Properties predicted by machine learning for known or invented materials (not first-principles results).

CdF3H3O (space group Pnma)
functional: ML-r²SCAN+rVV10
estimated change in the smallest direct energy gap per unit volumetric strain: -1.5 eV